lithium trisulfide (R-3c) / ML-G0W0 with spin-orbit coupling / estimated bandgap: 2.97 eV